Estimates, from a fitted model

CuMnTi2O6 — ML-estimated refractive index: 2.47